A fitted model's guesses for materials that may not exist (not simulated directly).

Q: What does ML-DFT-r2SCAN give for the orthorhombic Ni1 W3(010) surface in Pbcm?
A: The work function Φ is 4.77 eV.

Task: estimate the ML-r2SCAN+rVV10 result for the hexagonal Be4 Hf1 Nb1(10-13) surface in P6/mmm.
Answer: work function Φ 4.04 eV

Q: What does ML-DFT-r2SCAN give for the cubic B1 Mn2 Pd1(311) surface in Fm-3m?
A: The work function Φ is 4.07 eV.

Task: estimate the ML-DFT-r2SCAN result for the orthorhombic Ca2 Co2 Mg1(121) surface in Immm.
Answer: work function Φ 3.05 eV